In place of calculations or measurements, all entries below give a machine-learned model's estimate of what the named method would yield. Some random noise has been added.

The binding energy that estimated HSE06 assigns to the nearest-neighbour pair of interstitial Zn and one B atom in place of a host Si atom in silicon (remark: all defects neutral) is 1.3 eV.
Estimated HSE06 neutral-pair binding energy for Mg on the Si sublattice directly beside the B_Si substitutional defect in silicon: 0.7 eV.
System: the defect in silicon made by adding the Ti_i defect to the Be4V cluster (remark: all defects neutral); functional: estimated HSE06; incremental interstitial binding energy: 2.2 eV.
Going by estimated HSE06, the defect-defect binding energy for Mn at an interstitial site immediately neighbouring the Cu-on-Ge substitution in SiGe (F-43m) (remark: all defects neutral) should be 2.0 eV.
The short answer is that the estimated HSE06 total binding energy (neutral cluster relative to all its separate neutral parts, positive if bound) for the Ga2CV cluster in germanium is 1.1 eV.
The estimated HSE06 number for the defect-defect binding energy of a defect pair in Ge with interstitial Ti next to the Mo-on-Ge substitution (remark: all defects neutral) is 2.5 eV.
The estimated HSE06 data give the complex binding energy (sum of the two neutral formation energies minus that of the neutral pair) for Ru substituting for Ge and one Sc atom in an interstitial position side by side in SiGe, ordered as zinc blende (the real alloy is random) as 1.7 eV.
With exchange and correlation described by estimated HSE06, the binding energy (separated minus paired, all defects neutral) for an interstitial S atom adjacent to the Ta_i defect in germanium is about 1.3 eV.
In estimated HSE06, the binding energy (cost of moving the two defects far apart, all species neutral) associated with one B atom in place of a host Ge atom as a nearest neighbour of Co occupying one Ge site in Ge (Fd-3m) is -0.1 eV.
Evaluating the capture energy (drop in energy on adding one neutral interstitial to the neutral cluster) for a vacancy decorated with one Se on adjacent substitutional sites in germanium with interstitial H attached with estimated HSE06 gives about 2.08 eV.
With exchange and correlation described by estimated HSE06, the binding energy (neutral pair relative to its separate neutral parts, positive if bound) for the In_Ge substitutional defect next to a single Sc interstitial in SiGe (F-43m) is 1.7 eV.
